Provenance: each value below was estimated by a machine-learned model emulating the named method, and none was calculated or measured. Some random noise has been added.

Modelling the nearest-neighbour pair of a single nitrogen atom replacing Se and the chlorine adatom in 1L-WSe$_{2}$ with ML-estimated HSE, one finds that the neutral-state binding energy is about 1.17 eV.
Checked the ML-estimated HSE incremental interstitial binding energy for interstitial carbon added to a complex of one vacancy and three As on adjoining lattice sites in α-germanium (remark: all defects neutral) and got 1.75 eV.
Applied to C_O-Nb_Al in alpha-Al₂O₃ (#167), ML-estimated HSE gives the pair binding energy (neutral pair from neutral constituents, positive if bound) as 6.87 eV.
Checked the ML-estimated r²SCAN segregation energy (final minus initial energy as the dopant leaves the semiconductor interior for the best interface site) for one vanadium atom in an interstitial position placed at the a-Ga$_{0.9}$Al$_{0.1}$O$_{1.5}$-on-Si(001) interface (remark: an idealized interface; a learned potential made the glass) and got -0.3 eV.
The pairing energy (neutral pair from neutral constituents, positive means attraction) that ML-estimated HSE assigns to Mo_La–Ta_i in rhombohedral perovskite LaAlO3 is 6.4 eV.
Next is an interface holding nitrogen impurities at 5.6e14 cm⁻² between Pd(001) and YTaO$_{4}$(010) (remark: this method failed a lab check: a work of adhesion's change between two substrates), where ML-estimated r²SCAN+rVV10 puts the relaxed adhesion energy (work per area to split the interface, minimized over which surface keeps the impurity) at 0.7 J m⁻².
Within ML-estimated HSE, the binding energy of the complex (neutral defects, positive means attraction) for Au on Si's site next to In on Si's site in diamond cubic Si (Fd-3m) comes to about 0.7 eV.
